Surrogate-model predictions

| Formula | System | Functional | Remark | 0/-1 level relative to the VBM [eV] |
|---|---|---|---|---|
| α-quartz SiO2 | interstitial Cu as a nearest neighbour of Mg on the Si sublattice | surrogate HSE06 | shallow levels aren't counted | 2.83 |